All results below come from a machine-learned surrogate that estimates what the named method would give; none is a calculation or measurement. Some random noise has been added.

In this work, the defect-pair binding energy for Na at an interstitial site and one Re atom in place of a host Si atom in adjacent positions in the SiGe lattice (remark: all defects neutral) at the ML-estimated HSE06 level is 1.5 eV.
System: an interface holding 1 ML of S between Pt(001) and Hf-ended orthorhombic perovskite-type SrHfO3(010) (remark: not checked against measurements); functional: ML-estimated r2SCAN; relaxed work of adhesion: 0.31 J/m².
The value we adopt for the ML-estimated r2SCAN+rVV10 relaxed work of separation (impurity left on the energetically preferred surface) of Sc(0001) deposited over 0.78 ML of S on VB(111) (CrB structure) (remark: this method has passed no lab check, and failed one on pairs that react) is about 1.1 J/m2.
At the ML-estimated r2SCAN level, the segregation energy (dopant energy at the best interface site minus that inside the semiconductor) for the amorphous Al2Ti2O7/Si(001) heterointerface hosting an interstitial Ta atom (remark: an idealized interface; a learned potential made the glass) is -0.10 eV.
Density functional theory with ML-estimated HSE06 puts the interstitial detachment energy (cost of moving the added interstitial far from the cluster, all species neutral) for Hf at an interstitial site trapped by a monovacancy with one B substituted in its first shell in Si at 4.8 eV.
